| formula | symmetry | case | functional | remark | result |
|---|---|---|---|---|---|
| Li2CdGeO4 | P-1 | Sb on Ge's site, in the growth that favours it most | ML-r²SCAN with HSE06 band edges | further charges may be stable | defect formation energy at the valence band maximum (q = 0) 1.39 eV |
| Cr5B3 (112)/IrGe4 (0001) interface | - | - | ML-r²SCAN+rVV10 | - | minimum interfacial distance 2.17 Å |